Learned estimates of DFT results for possibly hypothetical materials (not simulated directly).

We ran ML-r2SCAN+U and HSE06 on TiFe(PO4)2 (space group Pmn21) and found that its electronic permittivity is 3.38. We ran ML-r2SCAN+U and PBEsol+U on PbSr3Co4O12 (space group P1, no. 1) and found that its electronic permittivity is 8.7. When NiMnLa2O6 (space group P21/c) is calculated with ML-r2SCAN+U and HSE06, the electronic permittivity is 5.72. When BaZnVF7 (space group P21/c) is calculated with ML-r2SCAN and HSE06, the electronic permittivity is 2.39. When Mg3TeSe2 (space group Cc, no. 9) is calculated with ML-HSE, the electronic permittivity is 4.56. When CaAl2O4 (space group Cmcm) is calculated with ML-HSE, the electronic permittivity is 3.21. When Rb2Li2ZrTe4 (space group C222, no. 21) is calculated with ML-r²SCAN, the electronic permittivity by r2SCAN is 4.67. When Hf2TiSiO8 (space group I-4, no. 82) is calculated with ML-HSE, the electronic permittivity is 4.37. We ran ML-r2SCAN+U and HSE06 on SrFe(CO3)2 (space group P-1, no. 2) and found that its electronic permittivity is 2.83. We ran ML-r²SCAN on K2UW2O10 (space group Pnma, no. 62) and found that its electronic permittivity is 3.82. We ran ML-HSE on CaSnO2 (space group R-3m) and found that its electronic permittivity is 5.75. We ran ML-PBE0 on PbMgF4 (space group Cmc21, no. 36) and found that its electronic permittivity is 2.57.